Surrogate-model predictions

{"formula": "Fd-3m HfW2(100) covered by Fm-3m Cu(111)", "xc": "ML-predicted r²SCAN+rVV10", "ideal work of separation [J/m²]": 3.84}
{"formula": "I4/mmm Ba2ZnN2(101) covered by Im-3m Fe(110)", "xc": "ML-predicted r²SCAN+rVV10", "remark": "this method failed a lab check: work of separation", "ideal work of separation [J/m²]": 0.72}